Machine-learning estimates, not calculations

compound; method; remark; work of separation [J/m²]
I41md TaAs(101) on P21/m Ir4Si5(001); estimated r2SCAN+rVV10; -; 3
Co2MnSn (100) [Fm-3m]/LaBi (100) [Fm-3m]; estimated r2SCAN+rVV10; -; 2.2
Ir3Si (101) [I4/mcm]/TiSe2 (0001) [P-3m1]; estimated r2SCAN+rVV10; -; 1.4
TaN (10-10) [P-6m2]/Mo2N (001) [I41/amd]; estimated r2SCAN+rVV10; -; 4.3
F-43m ZnSe(111)B on P6322 BaAl2O4(0001); estimated r2SCAN+rVV10; -; 1.2
Si (111) [Fd-3m]/CrCl3 (0001) [R-3]; estimated r2SCAN+rVV10; -; 0.3
P21/c TaON(100) on Fm-3m MnS(100); estimated r2SCAN+rVV10; -; 1.2
CrB4 (101) [Pnnm]/Cu3VSe4 (100) [P-43m]; estimated r2SCAN+rVV10; this method failed a lab check: work of separation; 1.3
Mo3Si (111) [Pm-3n]/LaH2 (111) [Fm-3m]; estimated r2SCAN+rVV10; -; 2.8
Pnma CoB(001) on I4/mmm VNi3(001); estimated r2SCAN+rVV10; -; 5.2
Cmcm FeAl6(001) on Pm-3n Nb3Au(111); estimated r2SCAN+rVV10; -; 4.1
Y3TaO7 (100) [C2221]/CuI (110) [F-43m]; estimated r2SCAN+rVV10; -; 0.6
Cr (110) on N-terminated Ti3AlN (111) (antiperovskite structure); estimated r2SCAN+rVV10; this method has passed no lab check, and failed one on pairs that react; 4.1
Fm-3m ThN(100) on P-6m2 WN(10-10); estimated r2SCAN+rVV10; -; 2.9
I4/m Ga2Te5(121) on Fm-3m NaBr(100); estimated r2SCAN+rVV10; -; 0.2
ZrNi3 (0001) [P63/mmc]/LiO (10-10) [P63/mmc]; estimated r2SCAN+rVV10; this method failed a lab check: work of separation; 1.1
SrAg5 (0001) [P6/mmm]/Na (100) [Im-3m]; estimated r2SCAN+rVV10; -; 1.1
LaRh2 (110) [Fd-3m]/CdP2 (100) [Pna21]; estimated r2SCAN+rVV10; this method failed a lab check: work of separation; 2.1
W (100) [Pm-3n]/LaMg3 (110) [Fm-3m]; estimated r2SCAN+rVV10; -; 3.1
BiGaO3 (001) [Pcca]/ZnO (11-20) [P63mc]; estimated r2SCAN+rVV10; -; 1.5
K2S (111) [Fm-3m]/BeSe (110) [F-43m]; estimated r2SCAN+rVV10; -; 0.2
ScGe (010) [Cmcm]/Bi2Al4O9 (010) [Pbam]; estimated r2SCAN+rVV10; this method failed a lab check: work of separation; 1.6
MgRh2O4 (100) [Fd-3m]/Ba2In2O5 (100) [Ima2]; estimated r2SCAN+rVV10; -; 3.8
MgB2 (10-10) [P6/mmm]/ScAl3 (110) [Pm-3m]; estimated r2SCAN+rVV10; -; 3.5